The numbers that follow are not calculations or measurements: all are machine-learned estimates of what the specified method would give. Some random noise has been added.

The binding energy (positive if they attract) (between neutral defects) that surrogate DFT-HSE06 assigns to interstitial Cu next to interstitial Ti in alpha-SnO (P4/nmm) is -0.2 eV.
For the pair binding energy for neutral pair from neutral constituents (positive = bound) for the (Sb_Te + V_Zn) complex in ZnTe, the surrogate DFT-HSE06 value is 0.6 eV.
What does surrogate DFT-HSE06 give for the pair binding energy (positive if bound) for neutral defects of the Te-H pair (Te_As–H_i) in cubic BAs (F-43m)? 1.09 eV.
Within the surrogate DFT-HSE06 approximation, the binding energy of the complex (> 0 is attractive) for neutral pair from neutral constituents for the (V_Si + Zr_Si) complex in zircon-type hafnium(IV) silicate takes the value about 0.84 eV.
The surrogate DFT-HSE06 association energy (neutral defects, energy released on pairing) for the beryllium-phosphorus pair (Be_{Hf}–P_{O}) in m-HfO2 is about 3.61 eV.
The association energy (positive means attraction) for neutral defects that surrogate DFT-HSE06 assigns to nickel at the silicon position next to zinc at the silicon position in sinoite (disilicon dinitride oxide) is about 1.1 eV.
Estimated pair binding energy (neutral pair from neutral constituents, energy cost of separating the pair) for a pair made of germanium at the beryllium position and vanadium at the beryllium position in wurtzite beryllium oxide (surrogate DFT-HSE06): 0.1 eV.
The surrogate DFT-HSE06 value of the Eb (positive = bound) for neutral defects for the Niᵢ–Ptᵢ complex in 2H-WSe₂ (P6₃/mmc, no. 194) is about 0.43 eV.
Here the binding energy (positive if they attract) (between neutral defects) for a nearest-neighbor Mo$_{\mathrm{i}}$–Ti$_{\mathrm{i}}$ pair in 3C-silicon carbide is given by surrogate DFT-HSE06 as 2.8 eV.
If surrogate DFT-HSE06 is used for the iron–tin complex (FeIn–SnIn) in bixbyite In$_{2}$O$_{3}$, the resulting binding energy of the complex (neutral defects, energy released on pairing) is 0.3 eV.
We report the surrogate DFT-HSE06 E<sub>bind</sub> (positive = bound) for neutral defects for the Ru–Pd complex (Ru<sub>i</sub>–Pd<sub>i</sub>) in rhombohedral perovskite lanthanum aluminum oxide as 0.4 eV.
The short answer is that the surrogate DFT-HSE06 E$_{b}$ (positive means attraction) for neutral pair from neutral constituents for a Cl–Zn defect pair ($\mathrm{Cl_{i}}$–$\mathrm{Zn_{Sr}}$) in tetragonal strontium titanium oxide is about 3.42 eV.
[surrogate DFT-HSE06] The binding energy of the complex (neutral pair from neutral constituents, > 0 is attractive) for a missing titanium atom paired with interstitial carbon (v_Ti–C_i) in anatase titanium dioxide (I41/amd) is 6.51 eV.
For a system consisting of interstitial C next to interstitial Co in zinc-blende InP (F-43m), the surrogate DFT-HSE06 pairing energy (positive = bound) for neutral pair from neutral constituents is 2.10 eV.
In surrogate DFT-HSE06, the pair binding energy for neutral pair from neutral constituents (energy released on pairing) associated with Ca on C's site next to interstitial Sc in C (Fd-3m) is 8.1 eV.
Going by surrogate DFT-HSE06, the binding energy (positive if they attract) (between neutral defects) for the ruthenium-hafnium pair (Ru_Ti–Hf_Ti) in anatase titania (I4₁/amd) should be 0.44 eV.
